Calculated results with some random noise added

## HfO2 (Pca21), Mg on Hf's site next to Si on Hf's site
approximate HSE06 results
remark: the host may rearrange around Mg_Hf–Si_Hf(0); the host may rearrange around Mg_Hf(0)
binding energy (positive if they attract) (Mg_Hf(0) + Si_Hf(0) → Mg_Hf–Si_Hf(0)): 1.87 eV

## diamond, Mg on C's site next to Si on C's site
approximate HSE06 results
E_B (neutral): 2.28 eV